Predictions of a model fitted to DFT

Task: estimate the ML-r2SCAN+rVV10 with HSE06 band edges result for tetragonal BaZrN2(001) on a tetragonal BaSrTi2O6(100) [perovskite (110)] substrate.
Answer: Ev(BaZrN2) - Ev(BaSrTi2O6) 2.63 eV